Machine-learning estimates, not calculations

{"compound": "Nb2C(100) on a TiC(100) substrate", "method": "ML-predicted r2SCAN+rVV10", "separation work [J/m^2]": 3.2}
{"compound": "Cu(001)/Sc2Si2O7(110)", "method": "ML-predicted r2SCAN+rVV10", "remark": "this method failed a lab check: a work of adhesion's change between two substrates", "ideal work of separation (W_sep) [J/m^2]": 0.8}